1. amorphous S64Ti36 oxide: ML-r²SCAN with HSE06's shift (remark: a learned potential made the glass; this method failed a lab check) estimated optical band gap (Tauc) 4.00 eV
2. amorphous silicon aluminum boron oxynitride (Al/(Si+Al+B) = 0.27, B/(Si+Al+B) = 0.24, N/(N+O) = 0.76): ML-r²SCAN with HSE06's shift (remark: a learned potential made the glass; this method failed a lab check) estimated optical band gap (Tauc) 4.64 eV
3. a-Te0.46Bi0.38Ge0.16O1.81: ML-r²SCAN with HSE06's shift (remark: a learned potential made the glass; this method failed a lab check) estimated optical band gap (Tauc) 3.65 eV
4. amorphous S72Ti16B12 oxide: ML-r²SCAN with HSE06's shift (remark: a learned potential made the glass; this method failed a lab check) estimated optical band gap (Tauc) 4.02 eV